Read every value below as a machine-learned estimate of what the stated method would give, not as a calculation or measurement. Some random noise has been added.

Estimated neutral-pair binding energy (positive when the pair is more stable than its separate neutral parts) for substitutional Mg on the Ge site and the Ta-on-Ge substitution on neighbouring sites in SiGe, ordered as zinc blende (the real alloy is random) (surrogate HSE06): about 1.33 eV.
Here the pair binding strength (energy by which the neutral pair lies below its separate neutral constituents) for a single As atom replacing Ge and the Cd-on-Ge substitution in adjacent positions in the Ge (Fd-3m) lattice is given by surrogate HSE06 as about 1.8 eV.
The short answer is that the surrogate HSE06 binding energy of the added interstitial for interstitial Co held at a complex of one vacancy and four Se on adjoining lattice sites in silicon (remark: all defects neutral) is about 0.9 eV.
With surrogate HSE06, the incremental binding energy (separate cluster and interstitial minus the combined complex, all neutral) for the defect in Ge made by adding a single H interstitial to a vacancy with three B on neighbouring lattice sites is about 3.06 eV.
Within the surrogate HSE06 approximation, the defect-pair binding energy for the nearest-neighbour pair of substitutional Re on the Ge site and Sb at a site normally held by Si in SiGe (F-43m) (remark: all defects neutral) takes the value 1.1 eV.
Applied to a single MgV defect in Ge with the Al interstitial attached, surrogate HSE06 gives the trap binding energy (last interstitial only, all species neutral, positive if trapped) as 3.5 eV.
